In (101) on LaScO3 (001) by ML-r2SCAN+rVV10 with HSE06 band edges → n-type Schottky barrier 2.22 eV
Sc5Si3/GaN (0001) Schottky junction by ML-r2SCAN → interfacial energy per unit area (γ_int) -0.60 J/m²
Rb2ZnO2 [I4/mmm], (001) slab, from the bulk band edges by ML-r2SCAN → IP 2.67 eV
TlMg3O(OH)4F3 [P1] by ML-r2SCAN+rVV10 → formation energy from the elements -2.19 eV atom⁻¹
V(110) on Si-ended La2SiO5(010) (X1 oxyorthosilicate structure) by ML-r2SCAN+rVV10 with HSE06 band edges → n-type Schottky barrier 1.66 eV
In0.1875Ga0.8125P/Cd0.25Mg0.75S0.9375Te0.0625 on AlAs(001) by ML-HSE06+SOC (remark: this method failed a lab check) → valence-band edge of the first layer above that of the second layer 1.22 eV
CuInO2 (11-20) (R-3m) on Na2S (111) (Fm-3m) by ML-r2SCAN+rVV10 with HSE06 band edges → valence-band edge of the film above that of the substrate 1.04 eV
CuMgSiO4 [P42/m] by ML-r2SCAN+U → estimated Eg 2.21 eV
C9H15NO2 [P1], (100) surface by ML-RPBE → RPBE ΔE_ads(*H) 0.92 eV
LiGa2AsSe2 [I-4m2], V_Se^{0} defect, Se-rich by ML-r2SCAN+rVV10 → formation energy 3.48 eV
TiAg6Zn [C2/m] by ML-r2SCAN+rVV10 → G 34.2 GPa
ordered CdSiAs0.5P1.5 [Pc] by ML-HSE06 → estimated Eg 2.04 eV
InxGa1−xAs (x = 0.6875)/ZnxCd1−xTe (x = 0.5) interface grown on InAs(110) by ML-HSE06+SOC (remark: this method failed a lab check) → conduction-band edge of the second layer above that of the first layer 1.39 eV
Li2CaMgBeZnF10 [C2/c] by ML-r2SCAN → hole effective mass 12.8 mₑ
TlBiAs2O8 [R-3], vacancy-mediated Bi self-diffusion, ion charge: -1, path: the easiest by ML-r2SCAN+rVV10 on a learned potential's paths → Em 2.59 eV
Bi2ScIrO8 [Pmmm], (011) surface by ML-r2SCAN → DFT-r2SCAN OH adsorption energy 0.99 eV
Cu2Th3S7 [P1] by ML-r2SCAN → bulk modulus K 80 GPa
amorphous Ca37Mg35Cu28 oxide by ML-r2SCAN (remark: a learned potential made the glass) → static k value 12.4
YSb (100) (Fm-3m)/CaMg2Sb2 (10-11) (P-3m1) by ML-r2SCAN+rVV10 (remark: this method failed a lab check) → work of separation 0.76 J/m²
Mg8Al4B [Fd-3m], V_Al^{0} defect, Al-rich by ML-r2SCAN → formation energy 0.87 eV
Y2O(CN2)2 [C2/c] by ML-r2SCAN → G 52 GPa
crystalline NbZrC2/amorphous Al2O3 interface by ML-r2SCAN (remark: a learned potential made the glass; this method failed a lab check) → gate electrode EWF 3.92 eV
NbPt/amorphous Al2O3 interface by ML-r2SCAN (remark: a learned potential made the glass) → unrelaxed interfacial separation energy per unit area 2.26 J/m²
Al alloyed with H (T = 450 K) by ML-r2SCAN → segregation free energy at grain boundaries (ΔF_seg) -0.21 eV